Q: What does ML-r2SCAN+rVV10 give for Re(0001) on CaSnO3(001) (orthorhombic perovskite structure) (remark: this method failed a lab check)?
A: The interfacial work of separation is 2.50 J/m².

Q: What does ML-r2SCAN with HSE06 band edges give for Mn incorporated on the Zn sublattice (Mn_Zn) in ordered ZnSe0.75S0.25 (P-43m) (Δμ at the growth limit of lowest defect ΔH_f) (remark: further charges may be stable)?
A: The energy of defect formation with the Fermi level at the gap centre is -0.02 eV.

Task: estimate the ML-r²SCAN result for Sr6Ca11Mg6Ag2Pd6 (Ima2).
Answer: unscreened plasma frequency 2.60 eV

Task: estimate the ML model of a dielectric-dependent hybrid with spin–orbit coupling result for the junction between KTa0.25Nb0.75O3 and LaGa0.5In0.5O3, coherently strained to (001)-oriented K0.5Ag0.5TaO3 (remark: this method failed a lab check).
Answer: conduction band offset ΔE_c (positive if lower in the first layer) 2.32 eV